These calculated values have been blurred a little, so none is exact.

For reference, the approximate DFT-HSE06 pair binding energy (neutral defects, positive means attraction) for a pair made of a missing nitrogen atom and aluminum at the gallium position in GaN (gallium(III) nitride) is about -0.38 eV.
Result for a pair made of fluorine at the oxygen position and fluorine at the oxygen position in HfZrO₄ (hafnium zirconate) (#7, an ordered alloy), approximate DFT-r2SCAN level, pair binding energy ((F_O-F_O)²⁺ formed from F_O⁺ + F_O⁺, positive means attraction): -0.54 eV.
Note on the CdS/In₀.₅Ga₀.₅As interface, (110) orientation, at the in-plane lattice constant of InP: VBO (CdS relative to In₀.₅Ga₀.₅As) with approximate HSE06 + SOC is -1.49 eV.
For C on As's site next to a vacancy of As in zinc-blende AlAs (F-43m), the ε(2+/0) − Ev expected from approximate DFT-HSE06 is 0.9 eV.
In this work, the CBO (AlF₃ relative to SrGd₂O₄) for R-3c AlF3(11-20) on Pnma SrGd2O4(001) (remark: 4f levels left out) at the approximate r²SCAN+rVV10 with HSE06 band edges level is 1.01 eV.
